P63/mmc Sr(10-10) on Fm-3m RbH(110), fit 2
functional: ML-r2SCAN+rVV10
remark: this method failed a lab check
W_sep: 0.46 J/m^2

CdSe(0001)A (P63mc) deposited on Na2O(111) (Fm-3m)
functional: ML-r2SCAN+rVV10
remark: this method failed a lab check
W_sep: 0.75 J/m^2

Co2Si(001) (Pnma) deposited on Sc2O2S(0001) (P63/mmc)
functional: ML-r2SCAN+rVV10
remark: this method failed a lab check
W_sep: 1.16 J/m^2

Lu(0001) (P63/mmc) deposited on ScPt(111) (Pm-3m)
functional: ML-r2SCAN+rVV10
remark: this method failed a lab check
W_sep: 3.32 J/m^2